The (21-31) surface of Tm3FeO6 [R-3] was studied in ML-DFT (r2SCAN) (remark: 4f levels left out), where its ionization potential equals 4.68 eV. Within ML-hybrid DFT (HSE06), MnFe<sub>3</sub>O<sub>5</sub> [Cmcm, No. 63] is found to have an electronic permittivity of 6.12. The (013) surface of InSi3Se5 [I212121] was studied in ML-r²SCAN+rVV10, where its surface energy equals 0.36 J/m2. Within ML-DFT (r2SCAN), Y<sub>3</sub>Mg<sub>2</sub>AgAu<sub>2</sub>In [Amm2, No. 38] is found to have a plasma frequency of 3.73 eV. RbPaI<sub>6</sub> [C2/m, No. 12] was studied in ML-r²SCAN+rVV10, where its formation energy equals -1.23 eV/atom. a (102)-oriented MgAl<sub>2</sub>SiN<sub>4</sub> surface [I-42m, No. 121] was studied in an ML model of the study of adsorption in HSE06 (starting from r²SCAN's structures), where its adsorption energy of HCOO by HSE06 equals -1.71 eV. Within ML-DFT (r2SCAN), LiGaTiZrO6 [P212121] is found to have an electronic permittivity by r2SCAN of 4.54. Within ML-DFT (r2SCAN), Zr<sub>2</sub>Sc<sub>4</sub>SiS<sub>5</sub> [Cmcm, No. 63] is found to have a shear modulus of 65 GPa. NiCr5S8 [P2/m] was studied in ML-DFT (r2SCAN), where its bulk modulus equals 82 GPa. Within ML-DFT (r2SCAN), the interface between crystalline Ta<sub>3</sub>Mo and amorphous ZrO<sub>2</sub>, with 2 interfacial O atoms per nm² (remark: a learned potential made the glass) is found to have a unrelaxed work of separation of 3.51 J/m². Within ML-r²SCAN with hybrid band edges, amorphous Al0.5Y0.5O0.91N0.39 on 4H-SiC (remark: a learned potential made the glass; this method failed a lab check) is found to have an electron barrier of 0.32 eV. Within ML-r²SCAN+rVV10 with HSE06 band edges, a native arsenic interstitial in As<sub>2</sub>S<sub>5</sub> [P2<sub>1</sub>/c, No. 14] (in the growth that favours it most) (remark: further charges may be stable) is found to have a formation energy with Fermi level in mid gap of 1.49 eV. Within ML-r²SCAN+rVV10, the Rh(001)–YB-terminated aluminium diboride-type YB<sub>2</sub>(11−21) interface (remark: this method failed a lab check) is found to have a work of separation of 4.63 J/m². Within ML-DFT (r2SCAN), La4SbPt [C2/c] is found to have a formation energy of -0.92 eV/atom. Within ML-hybrid DFT (HSE06), a platinum-on-magnesium substitution in SrLaMgTaO<sub>6</sub> [Pc, No. 7] (remark: further charges may be stable) is found to have a transition level above valence band (+1/0) of 3.34 eV. Mg3SO6 [R3] was studied in ML-r²SCAN+U, where its predicted band gap equals 5.19 eV.